Estimates, from a fitted model

Figure 3. Structure of KLuC2O6, whose ML-estimated refractive index n is 1.72.
In addition, the ML-estimated refractive index of cubic Ca3Y2Pb3O12 (No. 230) is 2.06.
Q: What is the ML-estimated index n of CrSi2AgO6?
A: 1.9.
At 300 K, LiNO2 has an ML-estimated refractive index of 1.51.